Estimates for ideal, clean interfaces

hexagonal Nb3S4(11-20) on a trigonal Ni2In3(01-11) substrate by ML-predicted r2SCAN+rVV10 → work of separation (WoS) 0.97 J/m^2
monoclinic V2Se9(110) on a monoclinic AlNbO4(001) substrate by ML-predicted r2SCAN+rVV10 → work of separation (WoS) 0.24 J/m^2
D8m W5Si3(100) on a simple cubic Po(100) substrate by ML-predicted r2SCAN+rVV10 → work of separation (WoS) 1.61 J/m^2
t-HfO2(001) on an orthorhombic Sr2SnS4(100) substrate by ML-predicted r2SCAN+rVV10 → work of separation (WoS) 0.6 J/m^2
hexagonal Hf5Si3(10-10) on a hexagonal Be(0001) substrate by ML-predicted r2SCAN+rVV10 → work of separation (WoS) 3.51 J/m^2
tetragonal Ir3Si(101) on a tetragonal TiAl(001) substrate by ML-predicted r2SCAN+rVV10 → work of separation (WoS) 5.86 J/m^2
tetragonal Y2BiO2(103) on a cubic ScS(100) substrate by ML-predicted r2SCAN+rVV10 → work of separation (WoS) 0.99 J/m^2
hexagonal WC(10-10) on a marcasite-type NiSb2(101) substrate by ML-predicted r2SCAN+rVV10 → work of separation (WoS) 2.23 J/m^2
β-Co(110) on a cubic ZnSe(110) substrate by ML-predicted r2SCAN+rVV10 (remark: this method failed a lab check: work of separation) → work of separation (WoS) 1.59 J/m^2
orthorhombic CuSe2(001) on a B32 LiGa(111) substrate by ML-predicted r2SCAN+rVV10 → work of separation (WoS) 2.28 J/m^2
body-centered cubic Mo(100) on a trigonal SiO2(10-11) substrate by ML-predicted r2SCAN+rVV10 (remark: this method failed a lab check: work of separation) → work of separation (WoS) 2.77 J/m^2
Pm-3m Ti3AlN(111) on R-3m GaGeTe(0001) by ML-predicted r2SCAN+rVV10 (remark: this method failed a lab check: work of separation) → work of separation (WoS) 1.03 J/m^2
hexagonal Sr(10-11) on a hexagonal Mg(0001) substrate by ML-predicted r2SCAN+rVV10 → work of separation (WoS) 1.05 J/m^2
trigonal MgBe2N2(0001) on a monoclinic Ga4GeO8(20-1) substrate by ML-predicted r2SCAN+rVV10 → work of separation (WoS) 0.92 J/m^2
Pm-3m NbO(100) on F-43m BP(110) by ML-predicted r2SCAN+rVV10 (remark: this method failed a lab check: work of separation) → work of separation (WoS) 2.88 J/m^2
Pm-3m LaMg(110) on Pm-3m VIr3(100) by ML-predicted r2SCAN+rVV10 → work of separation (WoS) 3.89 J/m^2
cubic SrPd2(111) on a tetragonal TiSb2(112) substrate by ML-predicted r2SCAN+rVV10 → work of separation (WoS) 2.34 J/m^2
P63/mmc PtSb(10-11) on I-42d AgInS2(110) by ML-predicted r2SCAN+rVV10 (remark: this method failed a lab check: work of separation) → work of separation (WoS) 1.1 J/m^2
P63/mmc AuSn(0001) on Fm-3m PbS(111) by ML-predicted r2SCAN+rVV10 (remark: this method failed a lab check: work of separation) → work of separation (WoS) 1.01 J/m^2
ζ-Fe2N-type V2C(010) on a tetragonal NbRu(110) substrate by ML-predicted r2SCAN+rVV10 → work of separation (WoS) 5.05 J/m^2
cubic Ir(110) on a cubic KMgF3(100) substrate by ML-predicted r2SCAN+rVV10 (remark: this method failed a lab check: work of separation) → work of separation (WoS) 0.68 J/m^2
cubic YZn(100) on an orthorhombic CdP2(100) substrate by ML-predicted r2SCAN+rVV10 (remark: this method failed a lab check: work of separation) → work of separation (WoS) 1.89 J/m^2
Ti(0001) on TiSi2(001) (C49 structure) by ML-predicted r2SCAN+rVV10 (remark: this method has passed no lab check, and failed one on pairs that react) → interfacial cleavage energy 4.1 J/m^2
hexagonal NiAs(10-10) on a 413 MAX phase AlTi4N3(0001) substrate by ML-predicted r2SCAN+rVV10 → work of separation (WoS) 3.66 J/m^2